Estimates from a network trained on simulations for materials that may not exist.

[ML-GW (G₀W₀@r2SCAN)] F15NbOSn6 [Cc]: estimated energy gap = 5.48 eV
[ML-HSE06] Co2Mg13O22Se2 [Pnma]: estimated energy gap = 3.68 eV
[ML-HSE06] LaCe2GeN5 [I4/mcm]: estimated energy gap = 1.94 eV
[ML-HSE06] Ag2Se5Sr2Zr [P31]: estimated energy gap = 1.13 eV
[ML-HSE06] As2BaCsGa [C2/m]: estimated energy gap = 0.99 eV
[ML-G0W0 with spin-orbit coupling] GaNa2O3Rb [Cmcm]: estimated energy gap = 5.42 eV
[ML-HSE06] C17H16N4 [Pc]: estimated energy gap = 3.30 eV
[ML-HSE06+D3] CdGeI2Br2 [R-3m]: estimated energy gap = 2.74 eV
[ML-HSE06+D3] Au12K2O3S6Tl4 [Pmmn]: estimated energy gap = 1.61 eV
[ML-HSE06] AlF3O3RbTa [I212121]: estimated energy gap = 6.38 eV
[ML-HSE06] Fr2B12I12 [R-3]: estimated energy gap = 3.12 eV
[ML-HSE06] Cs2KNp2O7 [I4/mmm]: estimated energy gap = 2.75 eV